Surrogate-model predictions

Q: What does ML-estimated r²SCAN+rVV10 give for YSi2(10-11) (P6/mmm)/PaAs(100) (Fm-3m)?
A: The work of separation is 1.41 J/m².

Task: estimate the ML-estimated r²SCAN+rVV10 result for the CoAl(110)/BiOCl(001) interface (remark: this method failed a lab check: a work of adhesion's change between two substrates).
Answer: work of separation 0.44 J/m²

Q: What does ML-estimated r²SCAN+rVV10 give for WC(10-11) (P-6m2)/TeO2(100) (P41212) (remark: this method failed a lab check: work of separation)?
A: The work of separation is 3.21 J/m².

Q: What does ML-estimated r²SCAN+rVV10 give for Al(100) (Fm-3m)/HfZrO4(001) (P-1) [baddeleyite (001)] (remark: this method failed a lab check: work of separation)?
A: The work of separation is 1.33 J/m².

Task: estimate the ML-estimated r²SCAN+rVV10 result for CuAl2(211) (I4/mcm)/LiZn(100) (Fd-3m).
Answer: work of separation 2.02 J/m²

Task: estimate the ML-estimated r²SCAN+rVV10 result for Lu(0001) (P63/mmc)/VB(010) (Cmcm).
Answer: work of separation 3.94 J/m²

Task: estimate the ML-estimated r²SCAN+rVV10 result for I4/mmm Sr2TiO4(001) on P-3m1 La2O2Se(01-11).
Answer: work of separation 1.06 J/m²

Task: estimate the ML-estimated r²SCAN+rVV10 result for CaMgC2O6(10-14) (R-3)/Na3Sb(0001) (P63/mmc).
Answer: work of separation 0.52 J/m²

Q: What does ML-estimated r²SCAN+rVV10 give for WSi2(101) (I4/mmm)/Ga2O3(100) (C2/m) (remark: this method failed a lab check: work of separation)?
A: The work of separation is 0.83 J/m².

Q: What does ML-estimated r²SCAN+rVV10 give for Ga2Se3(010) (Cc)/Cu2ZnGeS4(110) (I-42m)?
A: The work of separation is 0.9 J/m².

Q: What does ML-estimated r²SCAN+rVV10 give for ThIr5(0001) (P6/mmm)/BaHCl(001) (P4/nmm) (remark: this method failed a lab check: work of separation)?
A: The work of separation is 0.83 J/m².

Q: What does ML-estimated r²SCAN+rVV10 give for the Rh(001)/ZrSi2(001) interface (remark: this method has passed no lab check, and failed one on pairs that react)?
A: The work of separation is 4.83 J/m².

Q: What does ML-estimated r²SCAN+rVV10 give for the Cu(001)/ZrSi2(001) interface (remark: this method has passed no lab check, and failed one on pairs that react)?
A: The work of separation is 2.98 J/m².

Q: What does ML-estimated r²SCAN+rVV10 give for Fe2O3(10-11) (R-3c)/Al2O3(01-12) (R-3c)?
A: The work of separation is 2.03 J/m².

Q: What does ML-estimated r²SCAN+rVV10 give for P63/mmc Ti2AlC(0001) on I-42d MgGeAs2(100) (remark: this method failed a lab check: work of separation)?
A: The work of separation is 3.52 J/m².

Task: estimate the ML-estimated r²SCAN+rVV10 result for TaSi2(10-10) (P6422)/Ta4AlC3(0001) (P63/mmc).
Answer: work of separation 4.08 J/m²

Q: What does ML-estimated r²SCAN+rVV10 give for WB2(10-12) (P63/mmc)/In(101) (I4/mmm)?
A: The work of separation is 2.17 J/m².

Task: estimate the ML-estimated r²SCAN+rVV10 result for YB2(10-11) (P6/mmm)/YOF(01-12) (R-3m) (remark: this method failed a lab check: work of separation).
Answer: work of separation 1.17 J/m²

Q: What does ML-estimated r²SCAN+rVV10 give for Rb2O(110) (Fm-3m)/KBr(100) (Fm-3m)?
A: The work of separation is 0.37 J/m².

Q: What does ML-estimated r²SCAN+rVV10 give for LiO(0001) (P63/mmc)/ZrS2(0001) (P-3m1)?
A: The work of separation is 0.55 J/m².

Q: What does ML-estimated r²SCAN+rVV10 give for ZrSiO4(110) (I41/amd)/AlSb(100) (F-43m)?
A: The work of separation is 0.97 J/m².

Task: estimate the ML-estimated r²SCAN+rVV10 result for Pd(100) (Fm-3m)/MgAg(110) (Pm-3m).
Answer: work of separation 3.77 J/m²

Q: What does ML-estimated r²SCAN+rVV10 give for the TiAl(101)/MoN-ended MoN(11−20) interface (remark: this method has passed no lab check, and failed one on pairs that react)?
A: The work of separation is 4.23 J/m².

Task: estimate the ML-estimated r²SCAN+rVV10 result for HfO2(001) (P42/nmc)/CsAu(110) (Pm-3m).
Answer: work of separation 0.59 J/m²